Machine-learning estimates, not calculations

When Cu (100) deposited on Si3Ge (110) [diamond structure (100)] is calculated with surrogate r2SCAN+rVV10 (remark: this method failed a lab check: work of separation), the interface separation energy is 2.8 J m-2.

When Ni2In3 (01-11) deposited on BaPdS2 (010) is calculated with surrogate r2SCAN+rVV10 (remark: this method failed a lab check: work of separation), the interface separation energy is 0.92 J m-2.

We ran surrogate r2SCAN+rVV10 on TaSe3 (10-2) deposited on Ta2Te3 (20-1) and found that its interface separation energy is 0.27 J m-2.

We ran surrogate r2SCAN+rVV10 on C2/m Ni3Sn4(001) on Fm-3m Ca(111) and found that its interface separation energy is 1.9 J m-2.

When K(110) on B-ended VB2(0001) (aluminium diboride structure) is calculated with surrogate r2SCAN+rVV10 (remark: this method has passed no lab check, and failed one on pairs that react), the work of interfacial separation per unit area is 1.62 J m-2.

When Pt2B (10-10) deposited on CaSe (100) is calculated with surrogate r2SCAN+rVV10 (remark: this method failed a lab check: work of separation), the interface separation energy is 0.98 J m-2.

When HfTe2 (0001) deposited on AuSn (10-11) is calculated with surrogate r2SCAN+rVV10, the interface separation energy is 0.58 J m-2.

We ran surrogate r2SCAN+rVV10 on Ti (0001) deposited on Fe3Al (100) and found that its interface separation energy is 4.49 J m-2.

We ran surrogate r2SCAN+rVV10 on Zr2Ni (101) deposited on SiTe2 (0001) and found that its interface separation energy is 3.03 J m-2.

When Tc (10-10) deposited on MoP (0001) is calculated with surrogate r2SCAN+rVV10, the interface separation energy is 5.48 J m-2.

We ran surrogate r2SCAN+rVV10 on Al (001) on top of baddeleyite-type HfO2 (001) (remark: this method failed a lab check: a work of adhesion's change between two substrates) and found that its work of interfacial separation per unit area is 1.28 J m-2.

We ran surrogate r2SCAN+rVV10 on NiAl (110) deposited on Re (10-10) and found that its interface separation energy is 4.15 J m-2.

When Fm-3m HgPo(110) on I4/mmm Ca4P2O(001) is calculated with surrogate r2SCAN+rVV10 (remark: this method failed a lab check: work of separation), the interface separation energy is 0.99 J m-2.

We ran surrogate r2SCAN+rVV10 on V3B2 (110) deposited on MoSi2 (110) and found that its interface separation energy is 4.76 J m-2.

We ran surrogate r2SCAN+rVV10 on Ca (111) on top of MoO2 (−101) (remark: this method has passed no lab check, and failed one on pairs that react) and found that its work of interfacial separation per unit area is 3.02 J m-2.

We ran surrogate r2SCAN+rVV10 on TbAs (100) deposited on NaErS2 (0001) (remark: this method failed a lab check: work of separation) and found that its interface separation energy is 0.72 J m-2.

We ran surrogate r2SCAN+rVV10 on TiSi2 (010) [Cmcm] deposited on Pd (110) and found that its interface separation energy is 4.42 J m-2.

When Pnma Ni2Si(001) on Pbam Y4C5(010) is calculated with surrogate r2SCAN+rVV10, the interface separation energy is 3.49 J m-2.

When Pt (111) deposited on V3Sb (100) is calculated with surrogate r2SCAN+rVV10, the interface separation energy is 4.79 J m-2.

When NbB2 (10-11) deposited on CaCd2Sb2 (01-11) is calculated with surrogate r2SCAN+rVV10 (remark: this method failed a lab check: work of separation), the interface separation energy is 1.24 J m-2.

We ran surrogate r2SCAN+rVV10 on HfSi2 (010) deposited on hexagonal GaN (10-10) (remark: this method failed a lab check: work of separation) and found that its interface separation energy is 2.24 J m-2.

We ran surrogate r2SCAN+rVV10 on LiAlSi (100) deposited on CdGeAs2 (100) and found that its interface separation energy is 1.7 J m-2.

When Cu2SnTe3 (121) deposited on TaSb2 (10-1) is calculated with surrogate r2SCAN+rVV10, the interface separation energy is 0.75 J m-2.

When P63/mmc Zn(0001) on Fm-3m Al(100) is calculated with surrogate r2SCAN+rVV10, the interface separation energy is 1.38 J m-2.

We ran surrogate r2SCAN+rVV10 on RbLaS2 (0001) deposited on CaMg2Bi2 (0001) and found that its interface separation energy is 0.19 J m-2.

When Ta2Si (101) deposited on TiRe (111) is calculated with surrogate r2SCAN+rVV10, the interface separation energy is 5.49 J m-2.

When MgSiN2 (100) deposited on SnO2 (100) is calculated with surrogate r2SCAN+rVV10, the interface separation energy is 2.72 J m-2.

When Ta3B2 (111) deposited on Co2Si (101) is calculated with surrogate r2SCAN+rVV10, the interface separation energy is 5.44 J m-2.

We ran surrogate r2SCAN+rVV10 on K2SiF6 (110) deposited on AlP (100) and found that its interface separation energy is 0.51 J m-2.

When Pnma NiGe(011) on P-1 HfZrO4(101) [baddeleyite (-101)] is calculated with surrogate r2SCAN+rVV10 (remark: this method failed a lab check: work of separation), the interface separation energy is 1.3 J m-2.

When Cu (001) on top of rutile-type GeO2 (101) is calculated with surrogate r2SCAN+rVV10 (remark: this method failed a lab check: a work of adhesion's change between two substrates), the work of interfacial separation per unit area is 1.68 J m-2.

When Pmmn Cu3Sn(001) on P42/mnm TiO2(100) is calculated with surrogate r2SCAN+rVV10 (remark: this method failed a lab check: work of separation), the interface separation energy is 0.43 J m-2.